Machine-learning estimates, not calculations

ML-estimated r²SCAN+rVV10 gives a CsCl-type LiTl(100)/rhombohedral LaAlO₃(101̄4) stack (remark: this method failed a lab check: work of separation) a work of separation of 1.09 J/m2.
ML-estimated r²SCAN+rVV10 predicts that a tetragonal W₂B(001)/cubic Si(100) stack (remark: this method failed a lab check: work of separation) has a work of separation of 4.49 J/m2.
ML-estimated r²SCAN+rVV10 predicts that a cubic Cu₃Au(110)/hexagonal TaB₂(101̄1) stack has a work of separation of 2.75 J/m2.
ML-estimated r²SCAN+rVV10 gives a rhombohedral RbHoSe₂(101̄4)/rhombohedral Al₂O₃(0001) stack a work of separation of 1.18 J/m2.
ML-estimated r²SCAN+rVV10 gives Cmcm ScGe(001) on Pm-3m HoTl(110) a work of separation of 1.89 J/m2.
ML-estimated r²SCAN+rVV10 gives a hexagonal Zn(0001)/rhombohedral LaCuO₃(101̄4) stack a work of separation of 1.94 J/m2.
ML-estimated r²SCAN+rVV10 predicts that an α-Pa(110)/tetragonal Cr₅B₃(101) stack has a work of separation of 5.31 J/m2.
ML-estimated r²SCAN+rVV10 predicts that Amm2 KNbO3(010) on R-3c InF3(01-12) has a work of separation of 1.67 J/m2.